Estimated by a model fitted to DFT

With ML-estimated HSE06, we obtain for the nearest-neighbour pair of an extra Cr atom between lattice sites and Ti substituting for Zr in monoclinic ZrO2 a binding energy of the +1 complex of 0.42 eV.

Calculations on interstitial Ta atoms [+2] in bixbyite Sc2O3 with ML-predicted HSE06 yield a migration enthalpy of 2.31 eV.

Calculations on interstitial F next to interstitial K in rock-salt MgO with ML-estimated HSE06 yield a complex binding energy for total charge 0 of 0.73 eV.

With surrogate HSE06, we obtain for B on Hf's site next to P on Hf's site in HfO2 (Pca21) a binding energy at E_F = the conduction band's bottom of 0 eV.

Calculations on Ag occupying one Ga site paired with Na occupying one Ga site at nearest-neighbour distance in wurtzite GaN with ML-estimated HSE06 (remark: shallow levels aren't counted) yield a position of the -2/-3 level above the VBM of 1.79 eV.

Calculations on Li on C's site next to P on Si's site in 4H-SiC with ML-estimated HSE06 yield a binding energy of the pair in charge state +2 of 0.71 eV.

With ML-estimated HSE06, we obtain for the first-neighbour pair formed by Te at a site normally held by As and interstitial Na in zinc-blende AlAs (F-43m) a binding energy in the neutral charge state of -0.06 eV.

Calculations on interstitial Mn and the O_i defect side by side in alpha-SnO (P4/nmm) with ML-predicted HSE06 yield an equilibrium binding energy at the conduction band's bottom of 1.38 eV.

With ML-predicted HSE06, we obtain for a P atom occupying a Ga site beside La replacing a Ga atom in β-Ga2O3 (remark: shallow levels aren't counted) a thermodynamic charge transition level (+2/0) from the valence band of 3.63 eV.

With ML-estimated r2SCAN, we obtain for Ge atom at an interstitial site in charge state +2 in GaP (zinc-blende) an energy barrier for diffusion (excluding formation) of 1.27 eV.

With ML-HSE06, we obtain for a Ba_Si substitution paired with Zn substituting for Si in alpha-quartz SiO2 (P3221) (remark: shallow levels aren't counted) a +2/+1 ionization level above the VBM of 0.42 eV.

With ML-HSE06, we obtain for vanadium (V, which isn't a vacancy) on Si's site next to interstitial K in diamond cubic Si (Fd-3m) a pair binding energy for vanadium$_\text{Si}^{-1}$ + K$_\text{i}^{+1}$ -> (vanadium$_\text{Si}$-K$_\text{i}$)$^{0}$ (> 0 is attractive) of 0.74 eV.

Calculations on the Ti interstitial carrying total charge +1 in WSe2 (P63/mmc) (bulk 2H) with surrogate r2SCAN yield a migration barrier of 1.6 eV.

With ML-estimated HSE06, we obtain for the 0 state of diffusing Ti interstitials in AlN (wurtzite) a hopping barrier for long-range diffusion of 1.87 eV.

Calculations on interstitial Pd in the 0 charge state in zircon, ZrSiO4 with estimated r2SCAN yield a rate-limiting migration barrier of 0.14 eV.

Calculations on a substitutional selenium impurity adjacent to a substitutional vanadium impurity in cubic diamond (C) with estimated HSE06 hybrid DFT (remark: shallow levels aren't counted) yield a donor level (1+/0) below E$_{c}$ of 1.4 eV.

Calculations on interstitial F in TaC (Fm-3m) (rock-salt) with ML-r2SCAN yield a migration barrier of 1.23 eV.

Calculations on the Li_In-Na_In complex in zinc-blende InP with ML-predicted HSE06 (remark: shallow levels aren't counted) yield a (-2/-3) level measured from the valence band maximum of 0.89 eV.

Calculations on the 1NN complex of one Cl atom in place of a host O atom with Ca at a site normally held by Si in Si2N2O (Cmc21) with ML-HSE06 (remark: shallow levels aren't counted) yield a (0/-1) level measured from the valence band maximum of 1.78 eV.

With surrogate HSE06, we obtain for substitutional Nb on the Ga sublattice next to a N_i interstitial in In0.5Ga0.5As, with In and Ga in alternate (001) planes (the real alloy is mostly random) a charge-conserving binding energy for Nb_Ga(0) + N_i(-1) → Nb_Ga–N_i(-1) of 0.69 eV.

With ML-HSE06, we obtain for a complex of one C atom in place of a host O atom and P occupying one O site at nearest-neighbour separation in θ-Al2O3 a binding energy of the neutral pair of 2.12 eV.

With ML-estimated HSE06, we obtain for Ge on Ga's site next to a vacancy of Ga in zinc-blende GaAs a binding energy (positive if they attract) (Fermi level at the conduction band's bottom) of 0.92 eV.

With ML-predicted HSE06, we obtain for the first-neighbour pair formed by substitutional Be on the Hf site and a single N atom replacing O in HfSiO4 (I41/amd) a binding energy with pair and constituents neutral of 3.23 eV.

With ML-estimated HSE06, we obtain for a nearest-neighbor pair of Hf at a Ca site and B substituting for Ca in fluorite CaF2 a binding energy with the Fermi level at mid-gap of 0.04 eV.

Calculations on a complex of a W_In substitution and Zr substituting for Zn in InGaZnO4 (P2/m) (an ordered alloy) with ML-HSE06 yield a binding energy (positive if they attract) (W_In(+1) + Zr_Zn(+2) → W_In–Zr_Zn(+3)) of -0.38 eV.

Calculations on Sr substituting for Si as a nearest neighbour of Ga at a site normally held by N in β-Si3N4 with estimated HSE06 (remark: shallow levels aren't counted) yield a ε(+4/+3) referenced to the valence band edge of 0.36 eV.

With surrogate HSE06, we obtain for Na on Zr's site next to interstitial Cu in HfZrO4 (Pc) (an ordered alloy) a fixed-charge binding energy (q = +1) of 1 eV.

Calculations on N_i, q = -3 in rutile SnO2 with ML-predicted r2SCAN yield an energy barrier for diffusion (excluding formation) of 1.39 eV.

Calculations on the C_B substitutional defect directly beside In on the B sublattice in bulk hexagonal BN with surrogate HSE06 yield a binding energy associated with C_B(0) + In_B(-2) → C_B–In_B(-2) of 0.85 eV.

With ML-HSE06, we obtain for the Ge_In-Ni_i pair in bixbyite In2O3 a binding energy of the +1 complex of 0.35 eV.

With estimated HSE06, we obtain for Zr at a site normally held by Zn with the Li-on-Zn substitution as its nearest neighbour in wurtzite ZnO a binding energy with the Fermi level at the valence band's top of 0.98 eV.